Mn<sub>3</sub>Cu<sub>2</sub>Sn<sub>5</sub>Mo<sub>10</sub>S<sub>5</sub> (P4/mmm)
functional: ML-DFT-r2SCAN
interband ε<sub>2</sub> at 3 eV: 19.0

MgFe<sub>2</sub>Ir<sub>2</sub> (P4/nmm)
functional: ML-DFT-r2SCAN
interband ε<sub>2</sub> at 3 eV: 19.1

Nb<sub>4</sub>SnTe<sub>4</sub>PbO<sub>4</sub> (C2/m)
functional: ML-r2SCAN+rVV10
interband ε<sub>2</sub> at 3 eV: 13.8

RuNi₂HoB₂ (Cmmm, no. 65)
functional: ML-DFT-r2SCAN
interband ε<sub>2</sub> at 3 eV: 12.3

HoPt<sub>2</sub>Si (Pnma)
functional: ML-DFT-r2SCAN
interband ε<sub>2</sub> at 3 eV: 14.0

Y3BiPO (P21/m)
functional: ML-DFT-r2SCAN
interband ε<sub>2</sub> at 3 eV: 9.3

Y<sub>2</sub>Co<sub>3</sub>AgGe<sub>4</sub> (P-4m2)
functional: ML-DFT-r2SCAN
interband ε<sub>2</sub> at 3 eV: 11.1

Co<sub>3</sub>Zn<sub>4</sub> (I4/mmm)
functional: ML-DFT-r2SCAN
interband ε<sub>2</sub> at 3 eV: 13.1

Ti<sub>4</sub>GaCN<sub>2</sub> (P-6m2)
functional: ML-DFT-r2SCAN
interband ε<sub>2</sub> at 3 eV: 12.6

Y<sub>8</sub>Rh<sub>3</sub>Cu (P4/mmm)
functional: ML-DFT-r2SCAN
interband ε<sub>2</sub> at 3 eV: 9.4

Cu2MnSn (P4/mmm)
functional: ML-DFT-r2SCAN
interband ε<sub>2</sub> at 3 eV: 12.6

Au<sub>2</sub>InRh<sub>3</sub> (R-3m)
functional: ML-DFT-r2SCAN
interband ε<sub>2</sub> at 3 eV: 11.4